Predictions of a model fitted to DFT for known or invented materials.

Sc₂Ti₂CuAgBRh in P4mm | ML-r2SCAN | plasma frequency: 2.92 eV
YPd2AgAl in I-4m2 | ML-r2SCAN | plasma frequency: 5.55 eV
ZnRu₄P₂ in P4₂/mnm | ML-r2SCAN | plasma frequency: 3.38 eV
Mg₃VNi₃Sn₂ in P2/m | ML-r2SCAN | plasma frequency: 2.51 eV
TiPd₅Se in P4/mmm | ML-r2SCAN | plasma frequency: 2.73 eV
Sr₆Pt₂Br in P2₁/c | ML-r2SCAN | plasma frequency: 1.63 eV
HfZr2AuN in P4/mmm | ML-r2SCAN | plasma frequency: 3.77 eV
Sr10Er3Si8Sn4Au4 in Cmmm | ML-r2SCAN | plasma frequency: 1.95 eV
MgAu₆Sn₂ in C2/m | ML-r2SCAN | plasma frequency: 5.97 eV
RhSmSn₆ in P4̄n2 | ML-r2SCAN | plasma frequency: 2.92 eV
Ga₄CuHgSe₈ in P6̄m2 | ML-r²SCAN+rVV10, from the Fermi surface | mean plasma frequency: 1.52 eV
Zr₂IrGa₁₆ in R3m | ML-r2SCAN | plasma frequency: 3.49 eV